Properties predicted by machine learning for materials that may not exist (not calculations)

[ML-r2SCAN] YTi2Al20 (Fd-3m): density of states at the Fermi level = 0.31 per eV per atom